Surrogate-model predictions for real and hypothetical materials (not simulated directly)

[ML-r²SCAN] Ag2ZnIn2S5(110) surface (space group I-42d, #122): ionisation energy = 6.08 eV
[ML-r2SCAN+rVV10] Rb3Zr3Cu3Sn2S11(10-1) surface (space group P-1, #2): ionisation energy = 3.97 eV
[ML-r²SCAN] In3AlN4(110) surface (space group Cm, #8): ionisation energy = 5.42 eV
[ML-r2SCAN+rVV10] HgZr3Se3O4(01-12) surface (space group R-3, #148): ionisation energy = 5.83 eV
[ML-r2SCAN+rVV10] CdBe2Se3(110) surface (space group Cc, #9): ionisation energy = 6.18 eV
[ML-r2SCAN+rVV10] Bi4Y2S9(0001) surface (space group P-3c1, #165): ionisation energy = 5.11 eV
[ML-r²SCAN] CsVO2(SO4) (space group Pbcm, #57), (010) facet: ionisation energy = 6.61 eV
[ML-r2SCAN+rVV10] Li2SrBr4(001) surface (space group Pnma, #62): ionisation energy = 7.13 eV